Surrogate-model predictions

estimated HSE run on silicon (Si), defect pair of C at an interstitial site and Cl at an interstitial site finished: pair binding energy ((C_i-Cl_i)⁻¹ from C_i⁻¹ + Cl_i⁰, energy cost of separating the pair) = 2.23 eV
ML-estimated HSE run on low quartz (silica), defect pair of Nb at the Si position and H at an interstitial site finished: pair binding energy (Fermi level in the middle of the gap, energy cost of separating the pair) = 0.12 eV
estimated HSE run on ferroelectric orthorhombic hafnium oxide, defect pair of P at the Hf position and Sc at the Hf position finished: pair binding energy ((P_Hf-Sc_Hf)⁺¹ from P_Hf⁺¹ + Sc_Hf⁰, energy cost of separating the pair) = 0.39 eV
surrogate HSE run on MgO (Fm-3m), C on Mg's site next to F on O's site finished: pair binding energy ((C_Mg-F_O)⁺¹ from C_Mg⁰ + F_O⁺¹, energy cost of separating the pair) = 0.93 eV
estimated HSE run on zinc-blende GaAs (F-43m), Be on Ga's site next to interstitial Mn finished: pair binding energy ((Be_Ga-Mn_i)⁰ from Be_Ga⁻¹ + Mn_i⁺¹, energy cost of separating the pair) = 0.59 eV
ML-predicted HSE run on carbon (C) (Fd-3m), defect pair of a B substitutional and a Ba substitutional finished: pair binding energy ((B_C-Ba_C)⁺¹ from B_C⁻¹ + Ba_C⁺², energy cost of separating the pair) = 3.2 eV
estimated HSE run on HfZrO4 (Pc), S on O's site next to a vacancy of O, an ordered alloy finished: pair binding energy (Fermi level at the conduction band minimum, energy cost of separating the pair) = 0.6 eV
ML-predicted HSE run on ceria (CeO2), defect pair of C at the O position and F at an interstitial site finished: pair binding energy (neutral defects, energy cost of separating the pair) = 2.4 eV
ML-HSE run on beta-Si3N4 (P63/m), Ge on Si's site next to P on N's site finished: pair binding energy ((Ge_Si-P_N)⁺² from Ge_Si⁰ + P_N⁺², energy cost of separating the pair) = 0.79 eV
ML-HSE run on aluminum arsenide (AlAs), defect pair of La at the Al position and the Al vacancy finished: pair binding energy ((La_Al-V_Al)⁻² from La_Al⁰ + V_Al⁻², energy cost of separating the pair) = 0.57 eV
ML-HSE run on anatase (titanium dioxide), defect pair of As at the O position and Na at the Ti position finished: pair binding energy (neutral defects, energy cost of separating the pair) = 4.86 eV
surrogate HSE run on cadmium telluride (CdTe), defect pair of Na at the Cd position and Ti at the Cd position finished: pair binding energy ((Na_Cd-Ti_Cd)⁺¹ from Na_Cd⁻¹ + Ti_Cd⁺², energy cost of separating the pair) = 0.61 eV